Machine-learning estimates, not calculations

We ran surrogate r²SCAN+rVV10 on Fm-3m potassium fluoride (100) grown on Fm-3m cadmium fluoride (110) and found that its work of separation W_sep is 0.8 J m⁻².

When P-6m2 gallium selenide (0001) grown on P63/mmc gallium(II) sulfide (0001) is calculated with surrogate r²SCAN+rVV10, the work of separation W_sep is 0.3 J m⁻².

We ran surrogate r²SCAN+rVV10 on P63/mmc titanium(0001) grown on Pnma platinum monogermanide (101) and found that its work of separation W_sep is 4.2 J m⁻².

When Im-3m Ir3Ge7(110) grown on Fm-3m aluminum(110) is calculated with surrogate r²SCAN+rVV10, the work of separation W_sep is 2.3 J m⁻².

When Pm-3m PrMg(100) grown on Pm-3m BaMoO3(110) is calculated with surrogate r²SCAN+rVV10, the work of separation W_sep is 2.4 J m⁻².

When I41/amd tin(101) grown on F-43m gallium nitride (110) is calculated with surrogate r²SCAN+rVV10 (remark: this method failed a lab check: work of separation), the work of separation W_sep is 1.3 J m⁻².

When Pnnm platinum digermanide (110) grown on Pna21 bismuth indate (100) is calculated with surrogate r²SCAN+rVV10 (remark: this method failed a lab check: work of separation), the work of separation W_sep is 1.2 J m⁻².

We ran surrogate r²SCAN+rVV10 on Pnma barium cerate (001) grown on P-4m2 InGaSb2(100) [zincblende (110)] and found that its work of separation W_sep is 1.1 J m⁻².